Surrogate-model predictions

Q: What does ML-r²SCAN+rVV10 give for the Ti(0001)/hexagonal ZnS(10-10) [4H polytype] interface (remark: this method failed a lab check: work of separation)?
A: The work of separation is 2.39 J/m².

Task: estimate the ML-r²SCAN+rVV10 result for P63/mmc Be(10-11) on R-3m BaGeF6(11-20) (remark: this method failed a lab check: work of separation).
Answer: work of separation 0.71 J/m²

Q: What does ML-r²SCAN+rVV10 give for the SrTl(111)/BaMg2Bi2(0001) interface (remark: this method failed a lab check: work of separation)?
A: The work of separation is 0.96 J/m².

Q: What does ML-r²SCAN+rVV10 give for a Sc(0001) coating on ZnTiO3(10−14) (remark: this method failed a lab check: a work of adhesion's change between two substrates)?
A: The work of separation is 3.19 J/m².

Q: What does ML-r²SCAN+rVV10 give for the Ti5Si3(10-11)/LaZn(110) interface?
A: The work of separation is 2.57 J/m².

Task: estimate the ML-r²SCAN+rVV10 result for the VB(010)/cubic C(111) interface (remark: this method failed a lab check: work of separation).
Answer: work of separation 6.26 J/m²

Task: estimate the ML-r²SCAN+rVV10 result for the V3B4(112)/PbS(100) interface (remark: this method failed a lab check: work of separation).
Answer: work of separation 1.43 J/m²

Task: estimate the ML-r²SCAN+rVV10 result for the Li(111)/YCu5(0001) interface.
Answer: work of separation 2.3 J/m²

Q: What does ML-r²SCAN+rVV10 give for the TaO2(100)/cubic CdS(111)B interface (remark: this method failed a lab check: work of separation)?
A: The work of separation is 0.42 J/m².

Q: What does ML-r²SCAN+rVV10 give for the TaC(100)/ZrH2(101) interface?
A: The work of separation is 1.94 J/m².

Task: estimate the ML-r²SCAN+rVV10 result for the NdCuS2(001)/PbS(111) interface.
Answer: work of separation 0.45 J/m²

Task: estimate the ML-r²SCAN+rVV10 result for the CuTe(001)/TbZn(110) interface.
Answer: work of separation 1.54 J/m²

Q: What does ML-r²SCAN+rVV10 give for the Mo2B(001)/Nb2AlC(0001) interface?
A: The work of separation is 5.29 J/m².

Task: estimate the ML-r²SCAN+rVV10 result for the PdCoO2(0001)/YCuS2(100) interface (remark: this method failed a lab check: work of separation).
Answer: work of separation 2.26 J/m²

Q: What does ML-r²SCAN+rVV10 give for the GdTaO4(010)/InSe(0001) [P63/mmc] interface?
A: The work of separation is 0.29 J/m².

Task: estimate the ML-r²SCAN+rVV10 result for the WN(0001)/Cu2SnTe3(101) interface.
Answer: work of separation 2.51 J/m²

Task: estimate the ML-r²SCAN+rVV10 result for P4/nmm SrHCl(001) on P-3m1 Sm2O2S(0001).
Answer: work of separation 0.34 J/m²

Q: What does ML-r²SCAN+rVV10 give for the orthorhombic BaTiO3(010)/CaNb2O4(100) interface?
A: The work of separation is 1.07 J/m².

Q: What does ML-r²SCAN+rVV10 give for Pm-3m MgAg(111) on Pm-3m ScPd3(100)?
A: The work of separation is 2.94 J/m².

Task: estimate the ML-r²SCAN+rVV10 result for I41/amd HfSiO4(110) on R-3m RbHoS2(10-14).
Answer: work of separation 0.49 J/m²

Q: What does ML-r²SCAN+rVV10 give for the Na(111)/WSi2(110) interface?
A: The work of separation is 1.34 J/m².

Task: estimate the ML-r²SCAN+rVV10 result for Cmcm Pd3Te2(021) on Pm-3m PaIr3(100).
Answer: work of separation 2.84 J/m²

Q: What does ML-r²SCAN+rVV10 give for the TmAu(110)/BaMg2Sb2(10-11) interface (remark: this method failed a lab check: work of separation)?
A: The work of separation is 1.13 J/m².

Task: estimate the ML-r²SCAN+rVV10 result for the Cr3C2(001)/ZnSnP2(100) interface (remark: this method failed a lab check: work of separation).
Answer: work of separation 2.57 J/m²